Estimates from a network trained on simulations for possibly hypothetical materials (not calculations)

ML-r2SCAN meta-GGA run on BaLi₂Ge (Pnna), (1 1 0) face finished: work function = 2.33 eV